- amorphous (SiO2)0.549(ZrO2)0.309(Ta2O5)0.143: ML-r²SCAN with HSE06's shift (remark: a learned potential made the glass; this method failed a lab check) estimated Tauc gap 5.2 eV
- GeTc2O5 (P2_1/c): ML-hybrid DFT (HSE06) estimated band gap 1.5 eV
- mercury in platinum at 550 K: ML-DFT (r2SCAN) free energy of segregation to grain boundaries -0.3 eV
- Y(0001) on LaScO3(100) (orthorhombic perovskite structure): ML-r²SCAN+rVV10 with HSE06 band edges electron barrier 1.2 eV
- TaVSe3 (P321): ML-DFT (r2SCAN) shear modulus 45 GPa
- cubic CsF(100)/cubic YN(100) junction: ML-r²SCAN+rVV10 with HSE06 band edges valence offset (film less substrate) -5.1 eV
- Si3Sn2P2O5 (C2): ML-DFT (r2SCAN) formation energy -1.8 eV per atom
- amorphous B30Te70: ML-r²SCAN with HSE06's shift (remark: a learned potential made the glass; this method failed a lab check) estimated Tauc gap 1.0 eV
- Cu2BeSiSe3S (Cm), Cl replacing S: ML-hybrid DFT (HSE06) (remark: further charges may be stable) transition level above valence band (0/-1) 1.5 eV
- Ca3AuO (Pm-3m): ML-DFT (r2SCAN) plasma frequency 3.9 eV
- HfGe2 (C2/m), (100) surface: ML-DFT (r2SCAN) surface energy 1.1 J/m²
- Ba5SiSb2 (Pnma): ML-r²SCAN+rVV10 (remark: without LO-TO splitting) highest zone-center phonon frequency 189 cm⁻¹
- HgMn3S4 (I-42m): ML-hybrid DFT (HSE06) estimated band gap 2.4 eV
- BaBi6O4(PO4)4 (P-1), K in an interstitial position, in the growth that favours it most: ML-r²SCAN with HSE06 band edges (remark: further charges may be stable) formation energy with Fermi level in mid gap 2.8 eV
- RbMgF3 (P63/mmc), Al on Mg's site: ML-r²SCAN with HSE06 band edges (remark: further charges may be stable) transition level above valence band (+1/0) 8.2 eV
- Hf4TiSiSb2 (I4/mcm): ML-r²SCAN+rVV10 shear modulus 75 GPa